- La₅Zr₄In [P4/mmm]: ML-r²SCAN ħω_p,min 2.0 eV
- NiZr₂Ag [P4mm]: ML-r²SCAN ħω_p,min 3.7 eV
- UIr₅Rh₃Pb [I4/mmm]: ML-r²SCAN ħω_p,min 2.5 eV
- LiTi₆Cr₃Pd₈ [P4/mmm]: ML-r²SCAN ħω_p,min 1.7 eV
- RhPt5 [Cmmm]: ML-r²SCAN ħω_p,min 6.8 eV
- Ti₅Sn₂Si [I4/mcm]: ML-r²SCAN ħω_p,min 1.9 eV
- CaCu₂Ga₂ [I4/mmm]: ML-r²SCAN ħω_p,min 6.0 eV
- YPuMg₂CuAg₄ [R3̄m]: ML-r²SCAN ħω_p,min 2.9 eV
- Pa7SbP5 [R3]: ML-r²SCAN ħω_p,min 1.2 eV
- YZn₄Sn₈ [I4/mmm]: ML-r²SCAN ħω_p,min 5.1 eV
- Sc₃RuZn₃Si₂ [P6̄2m]: ML-r²SCAN ħω_p,min 2.6 eV
- WCuInIr [I4̄m2]: ML-r²SCAN ħω_p,min 3.1 eV
- SrCu₃Si [P4/nmm]: ML-r²SCAN ħω_p,min 4.6 eV
- Ca₂In₁₇ [R3̄m]: ML-r²SCAN ħω_p,min 4.6 eV
- Ba3NiZn [C2/m]: ML-r²SCAN ħω_p,min 1.4 eV
- Cu₂Pt₃Zn₂ [R3̄m]: ML-r²SCAN ħω_p,min 4.9 eV
- Sr₂In₃Si [Cm]: ML-r²SCAN ħω_p,min 2.5 eV
- ScMo6Ge6 [Amm2]: ML-r²SCAN ħω_p,min 1.8 eV
- ZrTa₂Bi [Cmcm]: ML-r²SCAN ħω_p,min 2.4 eV
- Fe₈Tc₂Cu [C2/m]: ML-r²SCAN ħω_p,min 3.0 eV
- Mg2Ir2P [P4/mbm]: ML-r²SCAN ħω_p,min 3.8 eV
- Ba₃NiAg₂Au [P3m1]: ML-r²SCAN ħω_p,min 2.2 eV
- Ni₃Ir₂Si₂ [C2/m]: ML-r²SCAN ħω_p,min 3.4 eV
- CaMg₂In₂ [I4/mmm]: ML-r²SCAN ħω_p,min 4.7 eV